Learned estimates of DFT results for materials that may not exist (not calculations).

Task: estimate the ML-r2SCAN meta-GGA result for Ba6PN2 (C2/m).
Answer: electron-phonon resistivity at 300 K 91 uOhm cm

Task: estimate the ML-r2SCAN meta-GGA result for MnNiRhSn (I-4m2).
Answer: electron-phonon resistivity at 300 K 11.0 uOhm cm